A fitted model's guesses for materials that may not exist (not first-principles results)

We ran ML-r2SCAN meta-GGA on F3HgNa (R3c) and found that its bulk modulus B_0 is 56 GPa. We ran ML-r2SCAN meta-GGA on IrPdSn4 (P4/mmm) and found that its bulk modulus B_0 is 109 GPa. When F6IrLiSr (P-31c) is calculated with ML-r2SCAN meta-GGA, the bulk modulus B_0 is 58 GPa. When MgRb2F8 (I422) is calculated with ML-r2SCAN meta-GGA, the bulk modulus B_0 is 25.5 GPa.